Estimates for ideal, clean interfaces

Crystal & Functional & Remark & Work of separation [J/m2] \\
\hline
triclinic HfZrO4 (001) [baddeleyite (001)] with a β-Ta2N (10-10) overlayer & estimated r2SCAN+rVV10 & this method failed a lab check: work of separation & 3.1 \\
Im-3m Fe(110) on Pm-3m TiIr3(111) & estimated r2SCAN+rVV10 & - & 5.15 \\
Zn (0001)–VB (111) (CrB type) interface & estimated r2SCAN+rVV10 & this method has passed no lab check, and failed one on pairs that react & 2.5 \\
CsCl-type HoHg (111) with an orthorhombic ScGe (111) overlayer & estimated r2SCAN+rVV10 & - & 2.01 \\